Approximate values from a learned model for real and hypothetical materials (not first-principles results).

| Compound | Symmetry | Case | Theory | Remark | Result |
|---|---|---|---|---|---|
| Pa3Rh3Sb4 | I-43d | interstitial H | ML-HSE06 | further charges may be stable | (+/0) defect level above the top of the valence band 0.57 eV |
| Mg3Sr2Al4 | P42/nmc | - | ML-r2SCAN | - | plasma energy ħω_p 3.35 eV |
| Na2Mg2NiH6 | Pnma | (110) surface, from the bulk band edges | ML-r2SCAN | - | valence band maximum below the vacuum level 2.93 eV |
| elemental antimony (Sb) | #166 | dilute-limit Sc incorporation | ML-r²SCAN+rVV10 | - | solution energy referenced to the solute's elemental chemical potential -0.68 eV |
| KCuC2O6 | #148 | temperature: 300 | ML-r2SCAN | - | Tr(κL)/3 of the isotopically pure material at room temperature (BTE, r2SCAN functional) 2.99 W m-1 K-1 |
| Zr2HfSc6 (011) | #63 | - | ML-PBEsol | - | work function Φ 3.45 eV |
| Sn(100) on BaSO4(100) (baryte structure) | - | - | ML-r²SCAN+rVV10 with HSE06 band edges | - | n-type barrier height 3.24 eV |
| P63/mmc AuSn(10-11) on P42/mnm ZnF2(100) | - | - | ML-r²SCAN+rVV10 with HSE06 band edges | this method failed a lab check | n-type barrier height 1.15 eV |
| Pb2HgCdMn2I12 | #2 | - | ML-r²SCAN+U | - | heat of formation -0.69 eV atom⁻¹ |
| interface of K0.5Ag0.5SbO3 with KNbO3, coherently strained to (001)-oriented KTaO3 | - | - | an ML model of a dielectric-dependent hybrid+SOC | this method failed a lab check | VBO (K0.5Ag0.5SbO3 − KNbO3) 0.41 eV |
| PtP4 | #2 | P vacancy diffusion, path: the easiest | ML-r²SCAN on a learned potential's paths | - | migration energy barrier 0.97 eV |
| UNa5S5 | #12 | - | ML-r2SCAN | - | effective mass (holes) 16.9 mₑ |
| Ra24Sr11CuO36 | Pm | (100) surface | ML-r2SCAN | - | γ_surf 0.45 J m⁻² |
| amorphous Zn48Sn44W8 oxide | - | - | ML-r2SCAN | a learned potential made the glass | static dielectric constant ε0 15.1 |
| NaCl-type HoAs(100) on a Cu2CdMoTe4(001) [I-42m] substrate | - | - | ML-r²SCAN+rVV10 | this method failed a lab check | W_sep 0.65 J m⁻² |
| K5O2Br3 | #12 | - | ML-r2SCAN | - | predicted bandgap energy 2.11 eV |
| double-layer TaCoTe3 | - | - | ML-r²SCAN+rVV10 | this method failed a lab check | work of separation W_sep 0.339 J m⁻² |
| 6H-SiC(000-1)/CoSi interface | - | - | ML-r²SCAN with HSE06 band edges | this method failed a lab check | n-type barrier height 1.07 eV |
| BiAg2GeO5 | #162 | - | ML-r²SCAN+rVV10 | - | predicted bandgap energy 0.00 eV |
| RuAl(110) on LaScO3(100) (orthorhombic perovskite structure) | - | - | ML-r²SCAN+rVV10 | this method failed a lab check | W_sep 1.61 J m⁻² |
| CsGe6Mn24Te24 | P2/m | - | ML-r²SCAN+rVV10 | - | K0 21.5 GPa |
| Mo4Pt2C3 | #187 | - | ML-r2SCAN | - | K0 318 GPa |
| Ga2Ni4Ca | #140 | - | ML-r2SCAN | - | plasma energy ħω_p 3.89 eV |
| Li2PrNdTe4 | P2/m | - | ML-r²SCAN and r²SCAN+rVV10 | - | high-frequency dielectric constant 7.80 |